Every entry in this file is a machine-learned estimate of what the listed functional would return, not a calculated or measured result. Some random noise has been added.

For a system consisting of the Rh(001)/spinel-type ZnAl2O4(001) boundary decorated with 9.2 H atoms per square nanometre (remark: this method failed a lab check: a work of adhesion's change between two substrates), the estimated r2SCAN+rVV10 relaxed work of adhesion is 1.1 J/m².
Applied to the O monovacancy in litharge-type SnO after capturing interstitial Mn, estimated HSE06 gives the binding energy (drop in energy from two distant neutral defects to one neutral pair) as 0.91 eV.
Estimated HSE06 puts the pairing energy (isolated neutral defects minus neutral pair, positive if bound) for the nearest-neighbour configuration of Li at a site normally held by Hf and Li on the Hf sublattice in polar orthorhombic HfO2 at about 0.2 eV.
Density functional theory with estimated r2SCAN puts the relaxed separation work for a layer of Co(0001) on a substrate of LaScO3(100) (orthorhombic perovskite structure) with 11.7 atoms/nm² of S sandwiched between them (remark: not checked against measurements) at 0.1 J/m2.
The work of separation after relaxation that estimated r2SCAN assigns to Cu(001) deposited over an amount of O equivalent to 0.77 ML on anti-anatase-type Mo2N(001) (remark: not checked against measurements) is 1.5 J/m2.
The interfacial segregation energy that estimated r2SCAN assigns to an interface between TiCr2 (relaxed from COD 1525361) and Si(111) containing Bi on a host lattice site (remark: an idealized interface) is about -0.9 eV.
Using estimated r2SCAN, we find that the dopant segregation energy (positive if the dopant prefers the semiconductor interior to every interface site) for N at an interstitial site at the interface that Si(110) forms with CaSi (remark: an idealized interface) is -1.8 eV.
